Surrogate-model predictions

surrogate HSE06 run on wurtzite GaN [P63mc], P on N's site next to Y on Ga's site finished: binding energy for all-neutral constituents = -0.44 eV
ML-HSE06 run on 4H-SiC, Be_C substitutional defect and the B_Si substitutional defect on neighbouring sites finished: binding energy (positive if they attract) (B_Si(0) + Be_C(+1) → B_Si–Be_C(+1)) = 2.21 eV
ML-estimated HSE06 run on bixbyite In2O3 [Ia-3], nearest-neighbor pair of a Ni_In substitution and a Hf atom occupying an In site finished: fixed-charge binding energy for Hf_In(+1) + Ni_In(-1) → Hf_In–Ni_In(0) = 0.41 eV
estimated HSE06 run on α-CaF2, nearest-neighbour pair of Ta on the Ca sublattice and the Ga-on-F substitution finished: energy gain upon Ga_F(0) + Ta_Ca(+2) → Ga_F–Ta_Ca(+2) = 2.57 eV
estimated HSE06 run on α-Al2O3, N on the O sublattice next to interstitial Mn finished: binding energy with pair and constituents neutral = 3.75 eV
surrogate HSE06 run on α-quartz SiO2 [P3221], complex of As in place of one Si atom and Y on the Si site finished: binding energy (positive if they attract) (between neutral defects) = 4.08 eV
ML-HSE06 run on SiGe, ordered as zinc blende (the real alloy is random), Bi_Si substitutional defect directly beside the W-on-Ge substitution finished: binding energy of the pair in charge state +1 = 0.73 eV
ML-estimated HSE06 run on zinc-blende BAs, Li_B-P_B pair finished: binding energy for Li_B(-1) + P_B(+2) → Li_B–P_B(+1) = 1.24 eV
ML-predicted HSE06 run on monoclinic HfO2, single Na atom replacing Hf in the first coordination shell of Sc on the Hf sublattice finished: charge-conserving binding energy for Na_Hf(+1) + Sc_Hf(-1) → Na_Hf–Sc_Hf(0) = 0.72 eV
surrogate HSE06 run on diamond, nearest-neighbour configuration of the H interstitial and the Na interstitial (remark: shallow levels aren't counted) finished: thermodynamic charge transition level (+2/+1) from the valence band = 0.4 eV
estimated HSE06 run on fluorite CeO2, 1NN complex of P on the Ce sublattice with the As-on-Ce substitution finished: binding energy (positive if they attract) (between neutral defects) = 1.69 eV
ML-predicted HSE06 run on sinoite (Si2N2O), Ti-on-Si substitution and the Si vacancy side by side finished: binding energy with pair and constituents neutral = 1.05 eV
ML-estimated HSE06 run on HfZrO4 [Pc], substitutional titanium on the hafnium sublattice next to interstitial cobalt, an ordered alloy finished: binding energy (positive if they attract) (Ti_Hf(0) + Co_i(+1) → Ti_Hf–Co_i(+1)) = 0.37 eV
ML-HSE06 run on beta-Si3N4, 1NN complex of one Si atom in place of a host N atom with the S-on-N substitution (remark: shallow levels aren't counted) finished: position of the +2/0 level above the VBM = 2.59 eV
ML-predicted HSE06 run on baddeleyite (ZrO2), 1NN complex of a single Fe interstitial with one O atom in an interstitial position finished: binding energy (positive if they attract) (Fe_i(0) + O_i(-2) → Fe_i–O_i(-2)) = 0.3 eV
ML-estimated HSE06 run on h-BN [P63/mmc], Be_B-Ta_B pair finished: binding energy associated with Be_B(-1) + Ta_B(0) → Be_B–Ta_B(-1) = 0.48 eV
ML-predicted r2SCAN run on MgO [Fm-3m], Mn(Mg) diffusing via V(Mg) [-1], rock-salt finished: long-range migration barrier = 2.21 eV
surrogate r2SCAN run on GaSb, Be interstitial carrying total charge +2, zinc-blende finished: kinetic barrier to long-range diffusion = 0.4 eV
estimated r2SCAN run on ZnTe [F-43m], Ti in interstitial configuration, q = +3, zinc-blende finished: migration barrier = 1.4 eV
surrogate HSE06 run on germanium, single Ge vacancy paired with an interstitial Ni atom at nearest-neighbour distance finished: stabilization energy of the pair in v_Ge(-1) + Ni_i(0) → v_Ge–Ni_i(-1) = 1.34 eV
ML-predicted HSE06 run on diamond cubic Si [Fd-3m], interstitial C next to interstitial Ni (remark: shallow levels aren't counted) finished: ε(+1/0) above the valence band maximum = 0.18 eV
ML-predicted r2SCAN run on InGaZnO4 [P2/m], W interstitial in charge state +2, ordered crystalline finished: migration barrier = 1.22 eV
ML-estimated r2SCAN run on Ga2O3, interstitial Pt atoms in the +4 charge state, β-phase finished: long-range migration barrier = 1.38 eV
surrogate HSE06 run on molybdenite (MoS2) [P63/mmc], Ga on Mo's site next to Ta on Mo's site finished: binding energy for E_F pinned at mid-gap = -0.59 eV